Surrogate-model predictions

Crystal; Method; Remark; Work per unit area to separate the interface into two free surfaces [J/m^2]
film of cubic Li(100) on monoclinic In₂Si₂O₇(110); surrogate r2SCAN+rVV10; this method failed a lab check: work of separation; 2.36
film of cubic Fe(110) on cubic TaC(100); surrogate r2SCAN+rVV10; -; 3.11
P4/mmm CoPt(001) on P63/mmc Re(10-11); surrogate r2SCAN+rVV10; -; 5.75
P6/mmm NbAu2(11-20) on Fm-3m NbN(100); surrogate r2SCAN+rVV10; -; 2.54
film of tetragonal Ti₄O₅(100) on tetragonal TaNi₂(001); surrogate r2SCAN+rVV10; -; 3.11
film of rhombohedral MoS₂(0001) on rhombohedral Sb₂Te₃(0001); surrogate r2SCAN+rVV10; -; 0.27
I4/mmm Tb2O2Te(103) on Pm-3m RbAu(110); surrogate r2SCAN+rVV10; -; 0.63
film of orthorhombic CrB(021) on monoclinic LaVO₄(001); surrogate r2SCAN+rVV10; this method failed a lab check: work of separation; 2.23
film of hexagonal MoSe₂(0001) on tetragonal Ba₂ZrO₄(110); surrogate r2SCAN+rVV10; -; 0.39
film of tetragonal LaOBr(001) on trigonal SrMg₂Sb₂(0001); surrogate r2SCAN+rVV10; -; 0.32
film of hexagonal V₂AlC(0001) on rhombohedral Ti₈C₅(011̄2); surrogate r2SCAN+rVV10; -; 4.15
Fm-3m YSe(100) on P63/mmc Mg(10-11); surrogate r2SCAN+rVV10; -; 0.78
film of cubic ZrMo₂(100) on tetragonal TlAlF₄(001); surrogate r2SCAN+rVV10; this method failed a lab check: work of separation; 1.33
film of rhombohedral Sr₂NBr(101̄1) on rhombohedral RbYS₂(101̄1); surrogate r2SCAN+rVV10; -; 0.75
Pm-3m PrCd(111) on Fm-3m Al(111); surrogate r2SCAN+rVV10; -; 1.97
Pm-3m HfIr3(111) on P4mm BaTiO3(100); surrogate r2SCAN+rVV10; this method failed a lab check: work of separation; 2.08